# Neural-network predictions for materials that may not exist

crystal  symmetry  system  functional  result
B6MgNi20Sn2  Fm-3m  (311) facet  an ML model of the study of adsorption in HSE06+D4 (starting from r2SCAN's structures)  adsorption energy of O by HSE06+D4 -0.7 eV
B6CoO18Y5  P-1  (122) facet  ML-RPBE  adsorption energy of H by RPBE -1.2 eV
NiGaAlO4  Imma  (110) surface  ML-RPBE  adsorption energy of S by RPBE 0.6 eV
AsCdSbSn  Cc  (010) facet  an ML model of the study of adsorption in HSE06+D4 (starting from r2SCAN's structures)  adsorption energy of C by HSE06+D4 4.4 eV
AuSeZr  P4/nmm  (001) facet  ML-r²SCAN  adsorption energy of F by r2SCAN -0.3 eV
Ca3Co3Cr2Ge14  I-4m2  (112) facet  an ML model of the study of adsorption in HSE06 (starting from r2SCAN's structures)  adsorption energy of Cl by HSE06 -1.6 eV
Au8Ge9Sn4  Immm  (112) facet  an ML model of the study of adsorption in HSE06+D4 (starting from r2SCAN+rVV10's structures)  adsorption energy of CO by HSE06+D4 -0.5 eV
Ge4La3Ni7  C2/m  (10-1) facet  ML-RPBE  adsorption energy of CO by RPBE -1.7 eV
AgGeAsSe  P-3m1  (0001) surface  ML-r²SCAN  adsorption energy of NH3 by r2SCAN -0.6 eV
Co2IrRe3Ti6  Fm-3m  (110) facet  an ML model of the study of adsorption in HSE06 (starting from r2SCAN's structures)  adsorption energy of NH3 by HSE06 -1.3 eV
B4PuTc  Pbam  (001) facet  ML-RPBE  adsorption energy of COOH by RPBE -1.6 eV
F28Pd3Rb6V2  P-3m1  (0001) facet  an ML model of the study of adsorption in HSE06 (starting from r2SCAN+rVV10's structures)  adsorption energy of H by HSE06 -1.2 eV